interface of Si₀.₂₅Ge₀.₇₅ with Si₀.₆₈₇₅Ge₀.₃₁₂₅, (110) orientation, at the in-plane lattice constant of Si
functional: ML-HSE06 + SOC
remark: this method failed a lab check
Ev(Si₀.₂₅Ge₀.₇₅) - Ev(Si₀.₆₈₇₅Ge₀.₃₁₂₅): 0.47 eV

interface of GaAs₀.₁₂₅P₀.₈₇₅ with In₀.₂₅Ga₀.₇₅As₀.₁₂₅P₀.₈₇₅, (001) orientation, at the in-plane lattice constant of In₀.₃₇₅Ga₀.₆₂₅P
functional: ML-HSE06 + SOC
remark: this method failed a lab check
Ev(GaAs₀.₁₂₅P₀.₈₇₅) - Ev(In₀.₂₅Ga₀.₇₅As₀.₁₂₅P₀.₈₇₅): 0.09 eV

interface of In₀.₃₇₅Ga₀.₆₂₅As with GaAs₀.₆₂₅P₀.₃₇₅, (001) orientation, at the in-plane lattice constant of GaAs
functional: ML-HSE06 + SOC
remark: this method failed a lab check
Ev(In₀.₃₇₅Ga₀.₆₂₅As) - Ev(GaAs₀.₆₂₅P₀.₃₇₅): 0.26 eV

interface of In₀.₄₃₇₅Al₀.₅₆₂₅As with In₀.₅₆₂₅Al₀.₃₁₂₅Ga₀.₁₂₅As₀.₈₇₅Sb₀.₁₂₅, (001) orientation, at the in-plane lattice constant of GaSb
functional: ML-HSE06 + SOC
remark: this method failed a lab check
Ev(In₀.₄₃₇₅Al₀.₅₆₂₅As) - Ev(In₀.₅₆₂₅Al₀.₃₁₂₅Ga₀.₁₂₅As₀.₈₇₅Sb₀.₁₂₅): -0.18 eV

interface of Zn₀.₀₆₂₅Mg₀.₉₃₇₅S₀.₅₆₂₅Se₀.₄₃₇₅ with In₀.₅₆₂₅Al₀.₄₃₇₅As, (110) orientation, at the in-plane lattice constant of InP
functional: ML-HSE06 + SOC
remark: this method failed a lab check
Ev(Zn₀.₀₆₂₅Mg₀.₉₃₇₅S₀.₅₆₂₅Se₀.₄₃₇₅) - Ev(In₀.₅₆₂₅Al₀.₄₃₇₅As): -1.81 eV

interface of ZnSe₀.₆₈₇₅Te₀.₃₁₂₅ with Al₀.₅Ga₀.₅As, (001) orientation, at the in-plane lattice constant of InP
functional: ML-HSE06 + SOC
remark: this method failed a lab check
Ev(ZnSe₀.₆₈₇₅Te₀.₃₁₂₅) - Ev(Al₀.₅Ga₀.₅As): -0.34 eV

In0.8125Ga0.1875As/In0.1875Ga0.8125Sb on InP(001)
functional: ML-HSE06 + SOC
remark: this method failed a lab check
Ev(In₀.₈₁₂₅Ga₀.₁₈₇₅As) - Ev(In₀.₁₈₇₅Ga₀.₈₁₂₅Sb): -0.83 eV

GaAs/In0.4375Ga0.5625As0.0625P0.9375 on In0.25Ga0.75As(001)
functional: ML-HSE06 + SOC
remark: this method failed a lab check
Ev(GaAs) - Ev(In₀.₄₃₇₅Ga₀.₅₆₂₅As₀.₀₆₂₅P₀.₉₃₇₅): 0.38 eV

interface of In₀.₆₈₇₅Ga₀.₃₁₂₅As₀.₆₈₇₅P₀.₃₁₂₅ with InAs, (001) orientation, at the in-plane lattice constant of InP
functional: ML-HSE06 + SOC
remark: this method failed a lab check
Ev(In₀.₆₈₇₅Ga₀.₃₁₂₅As₀.₆₈₇₅P₀.₃₁₂₅) - Ev(InAs): -0.24 eV

interface of Al₀.₃₁₂₅Ga₀.₆₈₇₅As₀.₅P₀.₅ with In₀.₁₈₇₅Al₀.₈₁₂₅As, (110) orientation, at the in-plane lattice constant of Ge
functional: ML-HSE06 + SOC
remark: this method failed a lab check
Ev(Al₀.₃₁₂₅Ga₀.₆₈₇₅As₀.₅P₀.₅) - Ev(In₀.₁₈₇₅Al₀.₈₁₂₅As): 0.01 eV

In0.6875Ga0.3125As0.625P0.375/InAs0.6875P0.3125 on In0.125Al0.875As(110)
functional: ML-HSE06 + SOC
remark: this method failed a lab check
Ev(In₀.₆₈₇₅Ga₀.₃₁₂₅As₀.₆₂₅P₀.₃₇₅) - Ev(InAs₀.₆₈₇₅P₀.₃₁₂₅): -0.17 eV

Ge/In0.25Ga0.75As on AlSb(001)
functional: ML-HSE06 + SOC
remark: this method failed a lab check
Ev(Ge) - Ev(In₀.₂₅Ga₀.₇₅As): 0.48 eV

Cd0.875Mg0.125S/In0.5Al0.5P on GaAs(001)
functional: ML-HSE06 + SOC
remark: this method failed a lab check
Ev(Cd₀.₈₇₅Mg₀.₁₂₅S) - Ev(In₀.₅Al₀.₅P): -0.78 eV

interface of In₀.₈₇₅Al₀.₁₂₅As with In₀.₃₇₅Ga₀.₆₂₅As₀.₈₁₂₅Sb₀.₁₈₇₅, (001) orientation, at the in-plane lattice constant of InP
functional: ML-HSE06 + SOC
remark: this method failed a lab check
Ev(In₀.₈₇₅Al₀.₁₂₅As) - Ev(In₀.₃₇₅Ga₀.₆₂₅As₀.₈₁₂₅Sb₀.₁₈₇₅): -0.18 eV

interface of AlP with Hg₀.₅Zn₀.₂₅Mg₀.₂₅Se, (001) orientation, at the in-plane lattice constant of ZnTe
functional: ML-HSE06 + SOC
remark: this method failed a lab check
Ev(AlP) - Ev(Hg₀.₅Zn₀.₂₅Mg₀.₂₅Se): 0.23 eV

Zn0.4375Mg0.5625S0.5625Te0.4375/InP on In0.5625Al0.4375As(001)
functional: ML-HSE06 + SOC
remark: this method failed a lab check
Ev(Zn₀.₄₃₇₅Mg₀.₅₆₂₅S₀.₅₆₂₅Te₀.₄₃₇₅) - Ev(InP): -0.29 eV

interface of Si₀.₈₇₅Ge₀.₀₆₂₅Sn₀.₀₆₂₅ with Ge₀.₉₀₆₂₅Sn₀.₀₉₃₇₅, (110) orientation, at the in-plane lattice constant of Ge
functional: ML-HSE06 + SOC
remark: this method failed a lab check
Ev(Si₀.₈₇₅Ge₀.₀₆₂₅Sn₀.₀₆₂₅) - Ev(Ge₀.₉₀₆₂₅Sn₀.₀₉₃₇₅): -0.66 eV

MgS0.875Te0.125/Si0.09375Ge0.90625 on InP(001)
functional: ML-HSE06 + SOC
remark: this method failed a lab check
Ev(MgS₀.₈₇₅Te₀.₁₂₅) - Ev(Si₀.₀₉₃₇₅Ge₀.₉₀₆₂₅): -2.10 eV

interface of AlSb with AlAs₀.₁₂₅Sb₀.₈₇₅, (110) orientation, at the in-plane lattice constant of GaSb
functional: ML-HSE06 + SOC
remark: this method failed a lab check
Ev(AlSb) - Ev(AlAs₀.₁₂₅Sb₀.₈₇₅): 0.10 eV

interface of Mg₀.₀₆₂₅Cd₀.₁₂₅Zn₀.₈₁₂₅O with Al₀.₆₈₇₅Ga₀.₃₁₂₅N, (0001) orientation, at the in-plane lattice constant of In₀.₃₁₂₅Al₀.₆₈₇₅N
functional: ML-HSE06 + SOC
remark: this method failed a lab check
Ev(Mg₀.₀₆₂₅Cd₀.₁₂₅Zn₀.₈₁₂₅O) - Ev(Al₀.₆₈₇₅Ga₀.₃₁₂₅N): 0.39 eV

interface of GaSb with In₀.₈₁₂₅Ga₀.₁₈₇₅As₀.₇₅P₀.₂₅, (001) orientation, at the in-plane lattice constant of GaAs
functional: ML-HSE06 + SOC
remark: this method failed a lab check
Ev(GaSb) - Ev(In₀.₈₁₂₅Ga₀.₁₈₇₅As₀.₇₅P₀.₂₅): 0.98 eV

interface of AlAs₀.₆₈₇₅P₀.₃₁₂₅ with Sn, (110) orientation, at the in-plane lattice constant of InSb
functional: ML-HSE06 + SOC
remark: this method failed a lab check
Ev(AlAs₀.₆₈₇₅P₀.₃₁₂₅) - Ev(Sn): -0.62 eV

interface of In₀.₂₅Al₀.₇₅Sb with GaAs₀.₄₃₇₅Sb₀.₅₆₂₅, (001) orientation, at the in-plane lattice constant of InP
functional: ML-HSE06 + SOC
remark: this method failed a lab check
Ev(In₀.₂₅Al₀.₇₅Sb) - Ev(GaAs₀.₄₃₇₅Sb₀.₅₆₂₅): 0.16 eV

interface of Al₀.₂₅Ga₀.₇₅As with In₀.₄₃₇₅Ga₀.₅₆₂₅As₀.₅₆₂₅P₀.₄₃₇₅, (110) orientation, at the in-plane lattice constant of InP
functional: ML-HSE06 + SOC
remark: this method failed a lab check
Ev(Al₀.₂₅Ga₀.₇₅As) - Ev(In₀.₄₃₇₅Ga₀.₅₆₂₅As₀.₅₆₂₅P₀.₄₃₇₅): 0.10 eV